Estimates for ideal, clean interfaces

With ML-predicted r2SCAN+rVV10, we obtain for hexagonal MoN (10-11) covered by tetragonal Pt2Si (100) a work of separation of 3.16 J/m².